Output of a DFT surrogate for possibly hypothetical materials:

Ba-La-Au compound BaLaAu (P4mm, no. 99)
functional: ML-r2SCAN meta-GGA
shear modulus: 11.4 GPa